Surrogate-model predictions

| crystal | theory | remark | W_sep [J m-2] |
|---|---|---|---|
| Nb3Si2(110) [P4/mbm]/BaPd(010) [Cmcm] stack | ML-r²SCAN+rVV10 | - | 1.74 |
| ThN(111) [Fm-3m]/ZrSi(001) [Cmcm] stack | ML-r²SCAN+rVV10 | - | 2.69 |
| Ni3C(01-12) [R-3c]/CdZnTe2(100) [P-4m2] [zincblende (110)] stack | ML-r²SCAN+rVV10 | this method failed a lab check: work of separation | 1.83 |
| YP(100) [Fm-3m]/Ti3AlC2(0001) [P63/mmc] stack | ML-r²SCAN+rVV10 | - | 2.54 |